Approximate values: calculated results with some random noise added.

For the Ba_Hf–H_i pair in monoclinic hafnia (P2_1/c) (remark: the host may rearrange around Ba_Hf(0)), we find the approximate HSE complex binding energy for neutral pair from neutral constituents (> 0 is attractive) to be 4.11 eV.
Going by approximate HSE, the complex binding energy for neutral pair from neutral constituents (> 0 is attractive) for the Au_Si–P_Si pair in diamond cubic silicon should be about 1.20 eV.
With exchange and correlation described by approximate HSE, the complex binding energy for neutral pair from neutral constituents (> 0 is attractive) for Al on Zr's site next to Sc on Zr's site in monoclinic ZrO2 (P21/c) (remark: the host may rearrange around Al_Zr–Sc_Zr(0)) is 0.42 eV.
Based on approximate HSE, the complex binding energy for neutral pair from neutral constituents (> 0 is attractive) for the Hf_Al–Hf_Al pair in 2H-aluminum nitride is estimated at about 0.93 eV.
In the case of the C_Si–P_Si pair in 4H-silicon carbide, the complex binding energy for neutral pair from neutral constituents (> 0 is attractive) from approximate HSE is 0.1 eV.
Here the complex binding energy for neutral pair from neutral constituents (> 0 is attractive) for S on N's site next to interstitial H in wurtzite GaN (P63mc) is given by approximate HSE as 1.82 eV.
If you need the complex binding energy for neutral pair from neutral constituents (> 0 is attractive) for Sb on Si's site next to interstitial H in zinc-blende SiGe (F-43m, an ordered alloy) (remark: Sb_Si–H_i(0) can rearrange into a lower defect; Sb_Si–H_i can rearrange into a lower defect), approximate HSE gives 1.68 eV.
The approximate HSE number for the complex binding energy for neutral pair from neutral constituents (> 0 is attractive) of La on Hf's site next to Sr on Hf's site in HfO2 (Pca21) (remark: the host may rearrange around La_Hf–Sr_Hf(0)) is 0.4 eV.
Turning to the Hf_Si–Sn_Si pair in α-quartz silica (P3_221), the approximate HSE complex binding energy for neutral pair from neutral constituents (> 0 is attractive) amounts to -0.34 eV.
Method: approximate HSE; property: complex binding energy for neutral pair from neutral constituents (> 0 is attractive); structure: Cl on S's site next to P on S's site in 2H-MoS2 (P63/mmc); value: about 1.5 eV.
Using approximate HSE, we find that the complex binding energy for neutral pair from neutral constituents (> 0 is attractive) for Ca on Zr's site next to Sr on Zr's site in monoclinic ZrO2 (P21/c) (remark: the host may rearrange around Ca_Zr–Sr_Zr(0); the host may rearrange around Ca_Zr(0); the host may rearrange around Sr_Zr(0)) is 1.10 eV.
The entry for the C_Al–La_Al pair in corundum (aluminum oxide) records the approximate HSE complex binding energy for neutral pair from neutral constituents (> 0 is attractive) as about 1.54 eV.
Based on approximate HSE, the complex binding energy for neutral pair from neutral constituents (> 0 is attractive) for F on O's site next to F on O's site in rutile SnO2 (P42/mnm) is estimated at about 0.1 eV.
With approximate HSE, the complex binding energy for neutral pair from neutral constituents (> 0 is attractive) for the Al_Zn–O_i pair in InGaZnO4 (IGZO) (P2/m, ordered alloy structure) is 0.2 eV.
With the approximate HSE functional, the complex binding energy for neutral pair from neutral constituents (> 0 is attractive) for the Ga_Zr–Y_Zr pair in monoclinic zirconium dioxide (P2_1/c) (remark: the host may rearrange around Ga_Zr–Y_Zr(0)) works out to 1.2 eV.
What does approximate HSE give for the complex binding energy for neutral pair from neutral constituents (> 0 is attractive) of the Mo_W–O_S pair in 2H-tungsten disulfide? 0.01 eV.
Based on approximate HSE, the complex binding energy for neutral pair from neutral constituents (> 0 is attractive) for Al on Ga's site next to interstitial H in wurtzite GaN (P63mc) is estimated at -0.49 eV.
Property: complex binding energy for neutral pair from neutral constituents (> 0 is attractive); system: the B_Be–Li_Be pair in wurtzite beryllium oxide; approximate HSE value: about 7.8 eV.
